Machine-learning estimates, not calculations

formula & space group & case & method & remark & result \\
\hline
SnO2 & - & W interstitial, q = +2, rutile & ML-estimated r2SCAN & - & energy barrier for diffusion (excluding formation) 1.42 eV \\
monoclinic HfO2 & - & tin replacing a hafnium atom paired with a nickel interstitial & ML-predicted HSE06 & - & binding energy (positive if they attract) (between neutral defects) 0.39 eV \\
Si2N2O & Cmc21 & Cl on O's site next to F on N's site & ML-estimated HSE06 & - & binding energy, neutral complex from neutral partners 1.16 eV \\
hexagonal La2O3 & - & interstitial Cu atom immediately neighbouring interstitial Fe & ML-estimated HSE06 & - & equilibrium binding energy at mid-gap 0.18 eV \\
cubic Sc2O3 & Ia-3 & nearest-neighbor pair of Y in place of one Sc atom and La replacing a Sc atom & ML-HSE06 & shallow levels aren't counted & transition level above valence band (0/-2) 5.57 eV \\
zinc-blende AlAs & - & 1NN complex of the V_As defect with the H_i defect & estimated HSE06 & shallow levels aren't counted & transition level for -1/-2 relative to the VBM 1.85 eV \\
HfSiO4 & I41/amd & nearest-neighbor pair of tungsten in place of one hafnium atom and nitrogen substituting for oxygen & ML-HSE06 & shallow levels aren't counted & E(-2/-3) − E_VBM 6.63 eV \\
romarchite (SnO) & - & complex of a phosphorus atom occupying a tin site and a vacancy on the oxygen site & ML-HSE06 & - & binding energy (positive if they attract) (P_Sn(+1) + v_O(0) → P_Sn–v_O(+1)) 0.54 eV \\
cubic ZnSe & - & Ba_Zn-Zr_Zn pair & ML-predicted HSE06 & shallow levels aren't counted & transition level above valence band (+1/0) 1.93 eV \\
C & Fd-3m & Na on C's site next to Pd on C's site & ML-estimated HSE06 & shallow levels aren't counted & ε(-1/-2) measured down from the conduction band edge 1.08 eV \\
Hf0.5Zr0.5O2 in hafnia's polar orthorhombic form, with Hf and Zr in alternate (001) planes & - & C_Zr-W_Zr complex & estimated HSE06 & shallow levels aren't counted & transition level above valence band (-2/-3) 4.82 eV \\
ZrO2 & P42/nmc & Ta migration by the interstitial mechanism, tetragonal, charge +5 & estimated r2SCAN & - & migration barrier 2.99 eV \\
zinc-blende ZnS & - & Cu_i defect paired with the La-on-Zn substitution at nearest-neighbour distance & estimated HSE06 & - & binding energy (positive if they attract) (La_Zn(+1) + Cu_i(+1) → La_Zn–Cu_i(+2)) -0.21 eV \\
beta-Ga2O3 & - & complex of a La_Ga substitution and phosphorus in place of one gallium atom & estimated HSE06 & - & binding energy (positive if they attract) (between neutral defects) 0.46 eV \\
wurtzite AlN & P63mc & Fe substituting for Al paired with interstitial C & ML-estimated HSE06 & - & binding energy in the neutral charge state 1.06 eV \\
bixbyite In2O3 & - & substitutional Ba on the In sublattice paired with Si in place of one O atom & ML-HSE06 & - & E_B (neutral) 2.57 eV \\